Learned estimates of DFT results for known or invented materials (not simulated directly)

ML-DFT-r2SCAN predicts that Y3Rh7Si4 in C2/m has a cohesive energy of 6.00 eV/atom. ML-r2SCAN+rVV10 predicts that Ta3Cl5Tl in R-3m has a cohesive energy of 5.06 eV/atom. ML-DFT-r2SCAN gives ThFeCo3Ir in P-6m2 a cohesive energy of 5.50 eV/atom. ML-DFT-r2SCAN gives GdTaMo2 in Fm-3m a cohesive energy of 5.60 eV/atom. ML-DFT-r2SCAN gives Pt6AgZn2 in Fmmm a cohesive energy of 4.69 eV/atom. ML-DFT-r2SCAN gives Ti2Os3Si in P-3m1 a cohesive energy of 7.15 eV/atom. ML-DFT-r2SCAN gives K2Rb3Sb2As3O15 in P-1 a cohesive energy of 4.14 eV/atom. ML-DFT-r2SCAN gives CaSiF6 in R-3 a cohesive energy of 5.31 eV/atom. ML-r2SCAN+rVV10 gives La2Mg3ZnIr5Ru in Pbam a cohesive energy of 5.41 eV/atom. ML-DFT-r2SCAN predicts that YAlSn in Pnma has a cohesive energy of 4.21 eV/atom. ML-DFT-r2SCAN predicts that SrHfF in C2/m has a cohesive energy of 5.00 eV/atom. ML-DFT-r2SCAN gives Ta4Ag in I4/mmm a cohesive energy of 6.84 eV/atom. ML-DFT-r2SCAN gives CsAuHfTe3 in Amm2 a cohesive energy of 3.80 eV/atom. ML-DFT-r2SCAN gives Li3In2Sn2 in Immm a cohesive energy of 2.53 eV/atom. ML-DFT-r2SCAN gives SrAg3Ge in Immm a cohesive energy of 3.04 eV/atom. ML-r2SCAN+rVV10 predicts that RhOCl in Pca21 has a cohesive energy of 4.20 eV/atom. ML-DFT-r2SCAN gives GaNb6Te8 in Cmmm a cohesive energy of 4.45 eV/atom. ML-DFT-r2SCAN gives Nd12Sc2In4Te9S4 in Imm2 a cohesive energy of 4.85 eV/atom. ML-DFT-r2SCAN gives TlLaP2S6 in P21/c a cohesive energy of 4.05 eV/atom. ML-DFT-r2SCAN gives Y3AlRhIr2Sn2 in Amm2 a cohesive energy of 5.62 eV/atom. ML-DFT-r2SCAN gives La15Y5Fe4Pt16 in Cmm2 a cohesive energy of 5.76 eV/atom. ML-r2SCAN+rVV10 predicts that USnSe4 in C2/m has a cohesive energy of 4.27 eV/atom. ML-r2SCAN+rVV10 gives Sc3Si4Bi3 in Pmmn a cohesive energy of 4.42 eV/atom. ML-DFT-r2SCAN gives Li6Hf2O7 in P-1 a cohesive energy of 5.63 eV/atom. ML-DFT-r2SCAN predicts that Er10Ru10C19 in P3_1 has a cohesive energy of 6.81 eV/atom. ML-DFT-r2SCAN gives Pd3PtS4 in P42/m a cohesive energy of 4.24 eV/atom. ML-DFT-r2SCAN predicts that HfSn2 in Immm has a cohesive energy of 4.50 eV/atom. ML-DFT-r2SCAN predicts that Ti5CrTb2 in I4/mcm has a cohesive energy of 4.32 eV/atom. ML-DFT-r2SCAN predicts that Sc17AlIr6O36 in P312 has a cohesive energy of 6.60 eV/atom. ML-r2SCAN+rVV10 predicts that SrCu2GeS4 in I-42m has a cohesive energy of 4.19 eV/atom. ML-r2SCAN+rVV10 gives Y6Ge2PTe3 in C2/m a cohesive energy of 5.34 eV/atom. ML-DFT-r2SCAN gives Ba6Ra3AlGa2N9 in Cmcm a cohesive energy of 4.04 eV/atom.